Machine-learning estimates, not calculations

| compound | space group | case | functional | remark | -2/-3 level, VBM-referenced [eV] |
|---|---|---|---|---|---|
| 2H-WSe2 | P63/mmc | B on W's site next to O on Se's site | ML-predicted HSE06 | shallow levels aren't counted | 1.14 |